These calculated values have been blurred a little, so none is exact.

The approximate HSE06 functional places the metastable transition level above valence band (+2/+1) for the (C$_\text{Si}$–V$_\text{O}$) defect complex in α-quartz silicon dioxide (P3$_{2}$21, #154) (remark: C_Si–v_O(+2) may not be converged) at 3.75 eV.
For C on Al's site next to Y on Al's site in α-Al2O3 (R-3c) (remark: C_Al–Y_Al(-5) can rearrange into a lower defect; C_Al–Y_Al(-5) has rearranged away from the named sites; the host may rearrange around C_Al–Y_Al(-5); C_Al–Y_Al(-5) may not be converged; the host may rearrange around C_Al(-3)), we find the approximate HSE06 binding energy (positive if they attract) (C_Al(-3) + Y_Al(0) + 2 e⁻ → C_Al–Y_Al(-5)) to be about 3.44 eV.
When Si in place of Ga or In at the interface of In0.25Ga0.75As on GaAs(001) (0.78×10¹⁴ per cm²) is treated with approximate r2SCAN, the segregation energy (from the interior of GaAs) is about -0.04 eV.
The binding energy (positive if they attract) (Ti_Hf(0) + v_Hf(+1) → Ti_Hf–v_Hf(+1)) for Ti on Hf's site next to a vacancy of Hf in HfSiO4 (I41/amd) (remark: the host may rearrange around Ti_Hf–v_Hf(+1); the host may rearrange around v_Hf(+1)), according to approximate PBE0, is about 0.8 eV.
The approximate r2SCAN result for the energy relative to the main interface site (in place of Al, in the first atomic layer of AlAs) of beryllium sitting on aluminum or gallium sites where the AlAs layer meets the underlying GaAs(001) (1.56×10¹⁴ per cm²) is about 0.1 eV.
Within approximate r2SCAN+rVV10 with HSE06 band edges, the hole barrier from the lower sheet into the upper for a vertical AlOCl/PtSe$_{2}$ heterostructure of monolayers (remark: this method failed a lab check: barrier for holes) comes to 2.8 eV.
Within approximate HSE06, the binding energy (positive if they attract) (C_O(+4) + Ga_In(0) + e⁻ → C_O–Ga_In(+3)) for C on O's site next to Ga on In's site in bixbyite In2O3 (Ia-3) (remark: the host may rearrange around C_O(+4)) comes to 1.83 eV.
For the binding energy (positive if they attract) (Fermi level at the conduction band's bottom) for the (F$_\text{C}$–Si$_\text{C}$) defect complex in 4H-silicon carbide, the approximate HSE06 value is 1.3 eV.
The short answer is that the approximate r2SCAN+rVV10 with HSE06 band edges electron barrier from the lower sheet into the upper for MgBr2 on PtTe2 is 1.55 eV.
If approximate HSE06 is used for the (C$_\text{N}$–Mg$_\text{Si}$) defect complex in beta-silicon nitride (P6$_{3}$/m, #176) (remark: C_N–Mg_Si can rearrange into a lower defect), the resulting binding energy (positive if they attract) (C_N(-1) + Mg_Si(-2) → C_N–Mg_Si(-3)) is about -2.07 eV.
[approximate HSE06+SOC] The hole barrier from the first layer into the second for In0.25Al0.3125Ga0.4375N/In0.0625Al0.625Ga0.3125N on ZnO(0001) (remark: this method failed a lab check: barrier for holes) is about 0.32 eV.
As for the Ge/Si(111) heterojunction with Mg on an interfacial Ge or Si site (1.95×10¹⁴ per cm²), the energy relative to the main interface site (in place of Si, in the first atomic layer of Si) with approximate r2SCAN comes out at 0.7 eV.
Turning to the hexagonal TiB$_{2}$(10$\bar{1}$2)/wurtz-stannite AgCd$_{2}$GaS$_{4}$(100) interface (remark: this method failed a lab check: work of separation), the approximate r2SCAN+rVV10 work of separation amounts to about 2.24 J/m².
If approximate r2SCAN is used for the (Be$_\text{Ga}$–S$_\text{O}$) defect complex in monoclinic gallium(III) oxide, the resulting lowest energy found relative to the nearest pair (charge -1, 4.49 Å apart) is 0.2 eV.
